Surrogate-model predictions

surrogate HSE06 run on monoclinic Ga₂O₃, F in an interstitial position next to vanadium in an interstitial position finished: pairing energy for (Fᵢ-vanadiumᵢ)⁰ formed from Fᵢ⁻¹ + vanadiumᵢ⁺¹ (isolated defects minus complex) = 0.81 eV